These calculated values have been blurred a little, so none is exact.

In approximate DFT-r2SCAN, the binding energy of the complex (N(O)^{+1} + V(O)^{+2} → (N(O)-V(O))^{+3}, positive if bound) associated with a V(O)-N(O) pair in m-HfO2 is about -0.23 eV.
Note on monolayer WSe2 on Pt(111): Wad (unrelaxed) with approximate r2SCAN+rVV10 is about 0.9 J m⁻².
Our approximate DFT-HSE06 estimate of the binding energy of the complex (neutral pair from neutral constituents, positive if bound) for an O(i)-Zn(Si) pair in Si is about 1.16 eV.
System: C on N's site next to Mn on Ga's site in wurtzite GaN (P63mc); functional: approximate DFT-r2SCAN; binding energy of the complex (C(N)^{-1} + Mn(Ga)^{+1} → (C(N)-Mn(Ga))^{0}, positive if bound): about 1.18 eV.
For the charge-state transition level (−1/−2) under the CBM for a Na(Mg)-Na(Mg) pair in MgO, the approximate DFT-HSE06 value is 5.5 eV.
The table lists the approximate DFT-r2SCAN energy to move the impurity from the main interface site to a lattice site in the fourth germanium atomic layer for Sb_Ge at the GaAs/Ge(110) heterointerface (areal density 1.46 × 10¹⁴ cm⁻²) as 0.1 eV.
